Cu2SiS3 (space group Cmc2_1, no. 36), (010) face / ML-r2SCAN+rVV10 / ionization energy: 5.3 eV
FeV2Se4 (space group Cm), (010) surface / ML-r2SCAN+rVV10 / ionization energy: 5.3 eV
ordered In0.5Ga0.5As (space group P-4m2, no. 115), (001) face / ML-r2SCAN+rVV10 / ionization energy: 5.0 eV
PdGaNaO4 (space group Imma, no. 74), (110) face / ML-r2SCAN / ionization energy: 5.3 eV
germanium dichloride (space group Pnma, no. 62), (001) face / ML-r2SCAN+rVV10 / ionization energy: 6.8 eV
AmFe2RaO5 (space group Cmmm, no. 65), (110) face / ML-r2SCAN / ionization energy: 2.4 eV
beryllium silicon nitride (space group I4_1/amd, no. 141), (101) face / ML-r2SCAN / ionization energy: 5.7 eV
Cs4SrCl6 (space group R-3c), (11-20) surface / ML-r2SCAN+rVV10 / ionization energy: 6.3 eV
H17C20N5Cl2O2 (space group P-3, no. 147), (12-32) face / ML-r2SCAN+rVV10 / ionization energy: 5.4 eV
Cu3YTe3 (space group R-3, no. 148), (0001) face / ML-r2SCAN / ionization energy: 4.9 eV
Sb2S2O7 (space group C2/m, no. 12), (11-1) face / ML-PBEsol / ionization energy: 6.4 eV
Ta2Zn4O9 (space group P-1, no. 2), (-212) face / ML-r2SCAN / ionization energy: 6.8 eV
CsWKSbS4 (space group I-4, no. 82), (100) face / ML-r2SCAN+rVV10 / ionization energy: 4.3 eV
magnesium silicon nitride (space group Pna2_1, no. 33), (100) face / ML-r2SCAN+rVV10 / ionization energy: 5.0 eV
OC (space group Pm-3n, no. 223), (110) face / ML-r2SCAN / ionization energy: 8.6 eV
Ra4Sb2Fe (space group Pbam, no. 55), (111) face / ML-r2SCAN+rVV10 / ionization energy: 2.3 eV